compound  symmetry  theory  unscreened free-electron (Drude) plasma energy [eV]
Cu2Au4Zn  I4/mmm  ML-DFT (r2SCAN)  6.63
Mg5Ga  Amm2  ML-DFT (r2SCAN)  6.61
Ba2Sb3Ge  Cm  ML-DFT (r2SCAN)  2.48
Mn2AlFe11Cu  P-3m1  ML-DFT (r2SCAN)  4.24
La4Zr3ScIn8  P4/mmm  ML-DFT (r2SCAN)  3.19
Ba3ScRuAsO4  Imm2  ML-DFT (r2SCAN)  2.05
ScAlCu4  Pmma  ML-DFT (r2SCAN)  4.78
Sr2CeYS4  P2/m  ML-r2SCAN+rVV10  2.83
La2Ir5Be4  Fmmm  ML-DFT (r2SCAN)  3.54
FeYTiPt  R-3m  ML-DFT (r2SCAN)  3.06
Cu5Te5As5Se3S2  I4/mmm  ML-DFT (r2SCAN)  3.03
Ca4SiBi  C2/c  ML-DFT (r2SCAN)  1.77
Al3Ni2Rh  P4/mmm  ML-DFT (r2SCAN)  5.75
Sc2Pt9Cu  P4/mmm  ML-DFT (r2SCAN)  4.68
In18Ir3Ru3N  P6/mmm  ML-DFT (r2SCAN)  2.61
BaSrPd  P4/nmm  ML-r2SCAN+rVV10  2.04
YNi2Pd3  P6/mmm  ML-DFT (r2SCAN)  4.47
Hf4Cu2CO  P-3m1  ML-DFT (r2SCAN)  3.41
Y5RuHg4  P4/nbm  ML-DFT (r2SCAN)  4.15
Mg5Cu9Ag6  Cmmm  ML-DFT (r2SCAN)  7.70
NiPdAg  C2/m  ML-DFT (r2SCAN)  5.48
MoRh7  Fm-3m  ML-DFT (r2SCAN)  6.96
BaInMgAu2  C2/m  ML-DFT (r2SCAN)  4.11
MnRh  P4/mmm  ML-DFT (r2SCAN)  4.68
YCoGa5  P4/mmm  ML-DFT (r2SCAN)  4.89
GeCr2S4  Fd-3m  ML-DFT (r2SCAN)  1.96
Sc4MgZn5  Pmmn  ML-DFT (r2SCAN)  3.39
RhSb  P212121  ML-DFT (r2SCAN)  2.40
Y2AgIn2  Pmc21  ML-DFT (r2SCAN)  3.15
Hf3AuMn2  P4/mmm  ML-DFT (r2SCAN)  4.31
Hf4C2BiAs  P-6m2  ML-DFT (r2SCAN)  4.26
ScSn2Pt9  P4/mmm  ML-DFT (r2SCAN)  2.57